Surrogate-model predictions for known or invented materials (not calculations).

Q: What does ML-r2SCAN give for a (010)-oriented surface of TlAl4P5 (thallium aluminum phosphide) (#44)?
A: The specific surface energy is 0.85 J/m2.

Q: What does ML-r2SCAN+rVV10 give for a neutral missing selenium atom in SiAg2Pd16Se2S2 (#160) (under selenium-rich conditions)?
A: The defect formation energy is 2.17 eV.

Task: estimate the ML-r2SCAN with HSE06 band edges result for nitrogen replacing oxygen in Ca9HfMn6O23 (calcium hafnium manganese oxide) (#1) (at the defect's most favorable μ limit) (remark: further charges may be stable).
Answer: formation energy with the Fermi level at midgap 3.65 eV

Task: estimate the ML-r2SCAN result for NbCuSiPd5 (#217).
Answer: bulk modulus 189 GPa